Surrogate-model predictions

With surrogate r²SCAN+rVV10, we obtain for P63/mmc Mg(0001) on P-62m Pd2Ge(10-10) a work of separation of 2.37 J m-2.

Calculations on a PdCoO₂(011̄5) [R3̄m]/CuAu₃(111) [Pm3̄m] stack with surrogate r²SCAN+rVV10 yield a work of separation of 2.08 J m-2.

Calculations on the Ce(001)/Na₂O(110) (antifluorite structure) interface with surrogate r²SCAN+rVV10 (remark: this method failed a lab check: a work of adhesion's change between two substrates) yield a work of separation of 1.55 J m-2.

With surrogate r²SCAN+rVV10, we obtain for a PtSi(101) [Pnma]/CaCN₂(011̄2) [R3̄m] stack (remark: this method failed a lab check: work of separation) a work of separation of 0.85 J m-2.

With surrogate r²SCAN+rVV10, we obtain for an Y₂C(0001) [R3̄m]/TiO₂(101) [I4₁/amd] stack (remark: this method failed a lab check: work of separation) a work of separation of 2.68 J m-2.

With surrogate r²SCAN+rVV10, we obtain for P63/mmc MnBi(10-10) on Pnma PdGe(011) a work of separation of 1.56 J m-2.

With surrogate r²SCAN+rVV10, we obtain for the Y(0001)/N-terminated TaN(112̄1) (ε-TaN structure) interface (remark: this method has passed no lab check, and failed one on pairs that react) a work of separation of 3.8 J m-2.

With surrogate r²SCAN+rVV10, we obtain for a MoTe₂(0001) [P6₃/mmc]/SrSb₂O₆(112̄0) [P3̄1m] stack a work of separation of 0.37 J m-2.

Calculations on a Rb₂SnCl₆(111) [Fm3̄m]/Cs₂TeCl₆(111) [Fm3̄m] stack with surrogate r²SCAN+rVV10 yield a work of separation of 0.3 J m-2.

Calculations on a PtSb(101̄0) [P6₃/mmc]/Ti₂O(011̄1) [P3̄m1] stack with surrogate r²SCAN+rVV10 yield a work of separation of 2.38 J m-2.

With surrogate r²SCAN+rVV10, we obtain for P6/mmm FeSn(0001) on C2/m TaSb2(001) a work of separation of 3.17 J m-2.

Calculations on a Ti₃O(101̄0) [P3̄1c]/Ni₃B(001) [Pnma] stack with surrogate r²SCAN+rVV10 yield a work of separation of 4.87 J m-2.

With surrogate r²SCAN+rVV10, we obtain for Fd-3m SrPd2(110) on I4/m Ga2Te5(101) (remark: this method failed a lab check: work of separation) a work of separation of 1.96 J m-2.

With surrogate r²SCAN+rVV10, we obtain for a Pd₂B(110) [Pnnm]/Ba₂ZnAs₂(010) [Ibam] stack (remark: this method failed a lab check: work of separation) a work of separation of 1.75 J m-2.

With surrogate r²SCAN+rVV10, we obtain for an AgGaTe₂(101) [I4̄2d]/Li₂Te(110) [Fm3̄m] stack a work of separation of 0.33 J m-2.

With surrogate r²SCAN+rVV10, we obtain for an Ag₂GeS₃(100) [Cmc2₁]/Cs₂HgO₂(110) [I4/mmm] stack a work of separation of 0.47 J m-2.